- HfBeN2 (P4/mmm, #123): ML-r2SCAN, quasi-harmonic to first order αV/3 at 300 K (r2SCAN) 9.4 ×10⁻⁶ K⁻¹
- SrIrSn (P-62m, #189): ML-r2SCAN, quasi-harmonic to first order αV/3 at 300 K (r2SCAN) 12.9 ×10⁻⁶ K⁻¹
- BaNaSi3N (R3m, #160): ML-r²SCAN direction-averaged coefficient of linear thermal expansion (CLTE) at 300 K 12.9 ×10⁻⁶ K⁻¹
- Ge2WO7 (C2, #5): ML-r²SCAN direction-averaged coefficient of linear thermal expansion (CLTE) at 300 K 5.2 ×10⁻⁶ K⁻¹
- MgSn2O5 (Cmcm, #63): ML-r²SCAN direction-averaged coefficient of linear thermal expansion (CLTE) at 300 K 5.2 ×10⁻⁶ K⁻¹
- Ba9Ra5Nb4O39 (P1): ML-r²SCAN direction-averaged coefficient of linear thermal expansion (CLTE) at 300 K 16.3 ×10⁻⁶ K⁻¹
- CaRh (Cmcm, #63): ML-r²SCAN direction-averaged coefficient of linear thermal expansion (CLTE) at 300 K 12.3 ×10⁻⁶ K⁻¹
- Sc5Bi7 (P-1, #2): ML-r2SCAN+rVV10, quasi-harmonic to first order αV/3 at 300 K (r2SCAN) 14.2 ×10⁻⁶ K⁻¹
- Mn20Al2VGe2B4 (P1, #1): ML-r²SCAN direction-averaged coefficient of linear thermal expansion (CLTE) at 300 K 13.5 ×10⁻⁶ K⁻¹
- Nb4FeSi3 (I4/mcm, #140): ML-r2SCAN, quasi-harmonic to first order αV/3 at 300 K (r2SCAN) 6.8 ×10⁻⁶ K⁻¹
- MnNbCl2 (C2/m, #12): ML-r2SCAN, quasi-harmonic to first order αV/3 at 300 K (r2SCAN) 20.8 ×10⁻⁶ K⁻¹
- Zn3(AlO3)(PO4) (Cm): ML-r²SCAN direction-averaged coefficient of linear thermal expansion (CLTE) at 300 K 5.2 ×10⁻⁶ K⁻¹
- Mg2TiTl2B2Rh7 (R3m, #160): ML-r2SCAN, quasi-harmonic to first order αV/3 at 300 K (r2SCAN) 10.7 ×10⁻⁶ K⁻¹
- CaRh2O4 (Fd-3m): ML-r2SCAN, quasi-harmonic to first order αV/3 at 300 K (r2SCAN) 4.4 ×10⁻⁶ K⁻¹
- CsNbTeO6 (P2): ML-r2SCAN, quasi-harmonic to first order αV/3 at 300 K (r2SCAN) 8.9 ×10⁻⁶ K⁻¹
- Sn2GeMo3Se4O8 (R-3, #148): ML-r2SCAN, quasi-harmonic to first order αV/3 at 300 K (r2SCAN) 7.2 ×10⁻⁶ K⁻¹
- AgLa2 (Fd-3m, #227): ML-r2SCAN, quasi-harmonic to first order αV/3 at 300 K (r2SCAN) 12.4 ×10⁻⁶ K⁻¹
- Ti6C2N (P42/mnm): ML-r²SCAN direction-averaged coefficient of linear thermal expansion (CLTE) at 300 K 5.4 ×10⁻⁶ K⁻¹
- Cu20Bi6Au4O5 (P3m1, #156): ML-r²SCAN direction-averaged coefficient of linear thermal expansion (CLTE) at 300 K 14.9 ×10⁻⁶ K⁻¹
- cadmium germanium arsenide (I-42d, #122): ML-r²SCAN direction-averaged coefficient of linear thermal expansion (CLTE) at 300 K 6.5 ×10⁻⁶ K⁻¹
- Ru3Rh4W9Au3 (R-3, #148): ML-r2SCAN, quasi-harmonic to first order αV/3 at 300 K (r2SCAN) 7.1 ×10⁻⁶ K⁻¹
- Sc6Cd3Ga2S15 (C2/m, #12): ML-r2SCAN, quasi-harmonic to first order αV/3 at 300 K (r2SCAN) 7.9 ×10⁻⁶ K⁻¹
- Ni2SnO5 (P2/c, #13): ML-r2SCAN, quasi-harmonic to first order αV/3 at 300 K (r2SCAN) 6.4 ×10⁻⁶ K⁻¹
- Sc3SiBi (Pm-3m, #221): ML-r2SCAN, quasi-harmonic to first order αV/3 at 300 K (r2SCAN) 12.8 ×10⁻⁶ K⁻¹
- Sr2Ca9Si3Rh3 (C222, #21): ML-r2SCAN, quasi-harmonic to first order αV/3 at 300 K (r2SCAN) 14.9 ×10⁻⁶ K⁻¹
- AlMoSi4 (P4/mmm, #123): ML-r2SCAN, quasi-harmonic to first order αV/3 at 300 K (r2SCAN) 8.3 ×10⁻⁶ K⁻¹
- MnV2Fe4Pd (P2/c, #13): ML-r2SCAN, quasi-harmonic to first order αV/3 at 300 K (r2SCAN) 11.4 ×10⁻⁶ K⁻¹
- zinc aluminum telluride (P-1, #2): ML-r2SCAN, quasi-harmonic to first order αV/3 at 300 K (r2SCAN) 9.4 ×10⁻⁶ K⁻¹
- Zr7Sc3Ti4NbC2N13 (Pmmm, #47): ML-r2SCAN, quasi-harmonic to first order αV/3 at 300 K (r2SCAN) 7.1 ×10⁻⁶ K⁻¹
- gallium fluoride (Cmcm, #63): ML-r²SCAN direction-averaged coefficient of linear thermal expansion (CLTE) at 300 K 16.0 ×10⁻⁶ K⁻¹
- Ge9N10 (P63/m): ML-r²SCAN direction-averaged coefficient of linear thermal expansion (CLTE) at 300 K 3.1 ×10⁻⁶ K⁻¹
- LaCoSn5 (P4/mmm, #123): ML-r2SCAN+rVV10, quasi-harmonic to first order αV/3 at 300 K (r2SCAN) 15.3 ×10⁻⁶ K⁻¹